Within ML-r2SCAN, the (11-2) face of ScRh16Te7 (space group Cm) is found to have a specific surface energy of 1.14 J/m².
R-3c AlF3(01-12) on P-4m2 InGaAs2(100) [zincblende (110)] was studied in ML-r2SCAN+rVV10 (remark: this method failed a lab check), where its work of separation equals 0.50 J/m².
a two-layer AuLiCl4 slab was studied in ML-r2SCAN+rVV10 (remark: this method failed a lab check), where its work of separation equals 0.213 J/m².
Within ML-r2SCAN, glassy Al0.87Si0.09Y0.04O1.545 (remark: a learned potential made the glass) is found to have a total dielectric constant (electronic + ionic) of 8.5.
Within ML-r2SCAN, Be2TiO4 (space group R-3) is found to have an estimated energy gap of 4.43 eV.
glassy Ni0.04As0.07Te0.53S0.36 was studied in ML-r2SCAN+rVV10 (remark: a learned potential made the glass), where its energy of formation equals 0.08 eV atom⁻¹.
Within ML-RPBE, the (001) face of Ti3Tc2In (space group P4/mmm) is found to have a *OH adsorption energy ΔE from RPBE of -1.49 eV.
NiTa2N4 (space group P2/c) was studied in ML-r2SCAN, where its estimated energy gap equals 0.61 eV.